Values estimated by a neural network for materials that may not exist (not simulated directly):

Task: estimate the ML-r2SCAN with hybrid band edges result for the single-layer WS2/amorphous Ta0.6Ge0.4O2.3 interface (remark: a learned potential made the glass; this method failed a lab check).
Answer: electron barrier 0.9 eV

Task: estimate the ML-r2SCAN with hybrid band edges result for the GaN/amorphous Pr0.6B0.4Se1.5 interface (remark: a learned potential made the glass; this method failed a lab check; 4f levels left out).
Answer: electron barrier 1.2 eV

Q: What does ML-r2SCAN with hybrid band edges give for the single-layer WSe2/amorphous Be0.5Zr0.5O0.91N0.39 interface (remark: a learned potential made the glass; this method failed a lab check)?
A: The electron barrier is 1.4 eV.

Task: estimate the ML-r2SCAN with hybrid band edges result for amorphous Si0.6Dy0.4N1.2 on GaN (remark: a learned potential made the glass; this method failed a lab check; 4f levels left out).
Answer: electron barrier 1.2 eV

Task: estimate the ML-r2SCAN with hybrid band edges result for amorphous Tm0.9Er0.1O1.5 on monolayer WSe2 (remark: a learned potential made the glass; this method failed a lab check; 4f levels left out).
Answer: electron barrier 2.5 eV

Task: estimate the ML-r2SCAN with hybrid band edges result for the GaN/amorphous Hf0.9Si0.1O2 interface (remark: a learned potential made the glass; this method failed a lab check).
Answer: electron barrier 2.1 eV

Task: estimate the ML-r2SCAN with hybrid band edges result for the 4H-SiC/amorphous B0.7Ta0.3O1.8 interface (remark: a learned potential made the glass; this method failed a lab check).
Answer: electron barrier 1.2 eV

Task: estimate the ML-r2SCAN with hybrid band edges result for amorphous Ti0.9Si0.1O2 on GaN (remark: a learned potential made the glass; this method failed a lab check).
Answer: electron barrier 0.8 eV